Within ML-DFT-r2SCAN, Ca2Rh2Se7 [P-3m1] is found to have a bulk modulus of 48 GPa.
Within ML-DFT-r2SCAN, Ca3AgZn2 [P4/mmm] is found to have a bulk modulus of 38 GPa.